Surrogate-model predictions

surrogate r²SCAN+rVV10 gives Fm-3m LaSe(100) on I4/m Ti4O5(100) a work of separation of 1.34 J/m2.